Compound & Symmetry & Theory & Result \\
\hline
Ga8Sn2Te9 & C2 & ML-r2SCAN and r2SCAN+rVV10 & ε_inf 11.2 \\
RbAlF4 & Pnma, No. 62 & ML-DFT (r2SCAN) & r2SCAN electronic dielectric constant 1.95 \\
Hg5Ga6O14 & P21/c & ML-hybrid DFT (HSE06) & ε_inf 4.38 \\
Cs2Sn(IO3)6 & R-3, No. 148 & ML-DFT (r2SCAN) & ε_inf 3.61 \\
BaAgP & P6_3/mmc, No. 194 & ML-r2SCAN and r2SCAN+rVV10 & ε_inf 10.9 \\
Ca5In2O6 & R-3m, No. 166 & ML-DFT (r2SCAN) & ε_inf 5.21 \\
K2ZrSe3 & P21/m & ML-hybrid DFT (HSE06) & ε_inf 5.27 \\
TlBaF3 & R3c, No. 161 & ML-DFT (r2SCAN) & r2SCAN electronic dielectric constant 2.80 \\